{"formula": "C7H3N4Cl", "sg": "P21", "xc": "ML-r2SCAN+rVV10", "hole mass [m_e]": 5.9}
{"formula": "Al17N3O21", "sg": "P1", "case": "Si substituting for N (SiN)", "xc": "ML-r2SCAN with HSE06 band edges", "remark": "further charges may be stable", "transition level above valence band (+1/0) [eV]": 4.11}
{"formula": "1L PdSe2 on a Ni(100) electrode", "xc": "ML-r2SCAN+rVV10", "unrelaxed work of separation [J/m²]": 3.41}
{"formula": "ClFH7N3Se12", "sg": "Pc", "xc": "ML-r2SCAN+rVV10", "mean electron mass [m_e]": 1.80}
{"formula": "GaSn2Sr2 (1 0 0)", "sg": "C2/m", "xc": "ML-r²SCAN", "adsorption energy of NH3 by r2SCAN [eV]": -0.76}
{"formula": "amorphous Y48Al41B11 oxynitride with 14% N", "xc": "ML-r2SCAN+rVV10", "remark": "a learned potential made the glass", "formation energy [eV/atom]": -3.17}
{"formula": "Ba3GaSb3", "sg": "Pnma", "case": "interstitial Ba (Ba_i)", "xc": "ML-r2SCAN+rVV10 with HSE06 band edges", "remark": "further charges may be stable", "transition level above valence band (+1/0) [eV]": 0.64}
{"formula": "amorphous Ni55Hf36Ti9", "xc": "ML-r²SCAN", "remark": "a learned potential made the glass", "density [g/cm³]": 11.30}
{"formula": "SbO(AsO4)", "sg": "C2/c", "xc": "ML-r²SCAN", "shear modulus [GPa]": 49}
{"formula": "Cl16La7", "sg": "P21/c", "xc": "ML-r2SCAN+U", "mean electron mass [m_e]": 10.2}
{"formula": "Rh2MoGe", "sg": "Fm-3m", "case": "Ge and Mo on each other's sites, charge: 0", "xc": "ML-r²SCAN", "energy to exchange two nearby atoms [eV]": 0.68}
{"formula": "Cu6H12N6O15Sc2Ti3", "sg": "P1", "xc": "ML-r2SCAN+rVV10", "hole mass [m_e]": 5.4}